Estimates, from a fitted model

K0.9Na0.1Nb3Se2O12 (room temperature) — ML-estimated E_g: 3.42 electronvolts

Cu1 Ga2 S4 (room temperature) — ML-estimated E_g: 1.30 electronvolts

Al1 Cu1 Hg2 Se4 (room temperature) — ML-estimated E_g: 0.80 electronvolts

Cl1 O1 Te1 (room temperature) — ML-estimated E_g: 3.13 electronvolts